Surrogate-model predictions

Compound, Functional, Ideal work of separation (W_sep) [J/m2]
tetragonal ZnCN2 (100)/tetragonal Pb2ZrTiO6 (100) [perovskite (110)] interface, estimated r2SCAN+rVV10, 1.03
4H SiC (0001)B/orthorhombic KCuO2 (110) interface, estimated r2SCAN+rVV10, 1.69